crystal & symmetry & theory & sunlight absorbed by an opaque piece [%] \\
\hline
trigonal CaHf9Ag6Au & P-3c1 & ML-r²SCAN & 42.1 \\
trigonal SnGeTe3 & P-31m & ML-r²SCAN & 60.1 \\
hexagonal Fe9C & P6_3mc & ML-r²SCAN & 39.9 \\
Cu2SnAsS4 & I-4 & ML-r²SCAN & 68.4 \\